Surrogate-model predictions

Within ML-r²SCAN+rVV10, Pm-3m HfIr3(100) on Fm-3m ThSe(100) is found to have a work of separation of 3.66 J/m².
tetragonal Zr$_3$Te (110) on a cubic TlBr (110) substrate was studied in ML-r²SCAN+rVV10 (remark: this method failed a lab check: work of separation), where its work of separation equals 1.67 J/m².
a Ba (110) coating on Ta$_2$O$_5$ (110) was studied in ML-r²SCAN+rVV10 (remark: this method failed a lab check: a work of adhesion's change between two substrates), where its work of separation equals 1.74 J/m².
Im-3m Ta(100) on Fm-3m Xe(110) was studied in ML-r²SCAN+rVV10 (remark: this method failed a lab check: work of separation), where its work of separation equals 0.21 J/m².
cubic RhSi (111) on a hexagonal Ho (0001) substrate was studied in ML-r²SCAN+rVV10, where its work of separation equals 4.08 J/m².
Within ML-r²SCAN+rVV10, half-Heusler LiZnN (110) on a perovskite SrBiO$_3$ (010) substrate is found to have a work of separation of 1.65 J/m².
Within ML-r²SCAN+rVV10, monoclinic Ta$_2$Te$_3$ (20$\bar{1}$) on a rhombohedral CsICl$_2$ (10$\bar{1}$1) substrate (remark: this method failed a lab check: work of separation) is found to have a work of separation of 0.23 J/m².
L12 CuAu$_3$ (110) on a rhombohedral SrCN$_2$ (01$\bar{1}$2) substrate was studied in ML-r²SCAN+rVV10 (remark: this method failed a lab check: work of separation), where its work of separation equals 1.18 J/m².
marcasite-type NiSb$_2$ (110) on a hexagonal WC (10$\bar{1}$1) substrate was studied in ML-r²SCAN+rVV10, where its work of separation equals 3.06 J/m².
Within ML-r²SCAN+rVV10, I4/mmm TiAl3(112) on Fd-3m Ca2Ta2O7(100) (remark: this method failed a lab check: work of separation) is found to have a work of separation of 1.12 J/m².
Within ML-r²SCAN+rVV10, tetragonal ZrSiS (001) on a cubic SrTiO$_3$ (100) substrate (remark: this method failed a lab check: work of separation) is found to have a work of separation of 0.58 J/m².
Within ML-r²SCAN+rVV10, cubic Ir (111) on a cubic Mg$_2$Sn (111) substrate (remark: this method failed a lab check: work of separation) is found to have a work of separation of 2.74 J/m².